Estimated by a model fitted to DFT

## orthorhombic Fe$_{3}$C (110)/MgCu2-type NdPt$_{2}$ (111) interface
ML-estimated r2SCAN+rVV10 results
work of separation: 3.47 J/m²

## P43212 SiO2(001) on P-3m1 Rb2PtC2(10-10)
ML-estimated r2SCAN+rVV10 results
work of separation: 0.89 J/m²

## cubic Li$_{2}$Te (110)/rhombohedral CaPtF$_{6}$ (01$\bar{1}$2) interface
ML-estimated r2SCAN+rVV10 results
work of separation: 0.74 J/m²

## Fd-3m YRh2(100) on C2/c BiVO4(010)
ML-estimated r2SCAN+rVV10 results
remark: this method failed a lab check: work of separation
work of separation: 2.16 J/m²

## MAX-phase Ti$_{2}$GaN (0001)/cubic Yb (110) interface
ML-estimated r2SCAN+rVV10 results
work of separation: 2.06 J/m²

## monoclinic MgV$_{2}$O$_{6}$ (10$\bar{1}$)/hexagonal Sc$_{2}$O$_{2}$S (0001) interface
ML-estimated r2SCAN+rVV10 results
work of separation: 1.15 J/m²

## orthorhombic ScSi (010)/hexagonal La (0001) interface
ML-estimated r2SCAN+rVV10 results
work of separation: 1.88 J/m²

## hexagonal Hf (10$\bar{1}$1)/hexagonal TaB$_{2}$ (10$\bar{1}$1) interface
ML-estimated r2SCAN+rVV10 results
work of separation: 4.34 J/m²

## Pm-3m NbIr3(100) on Fm-3m RbCl(110)
ML-estimated r2SCAN+rVV10 results
remark: this method failed a lab check: work of separation
work of separation: 0.61 J/m²

## orthorhombic Mo$_{2}$C (101)/hexagonal CaAgP (10$\bar{1}$0) interface
ML-estimated r2SCAN+rVV10 results
remark: this method failed a lab check: work of separation
work of separation: 2.93 J/m²

## tetragonal TiH$_{2}$ (101)/oP$_{10}$-CrB$_{4}$ (001) interface
ML-estimated r2SCAN+rVV10 results
work of separation: 3.32 J/m²

## β-SiB$_{3}$ (010)/hexagonal SrAs (10$\bar{1}$0) interface
ML-estimated r2SCAN+rVV10 results
work of separation: 2.13 J/m²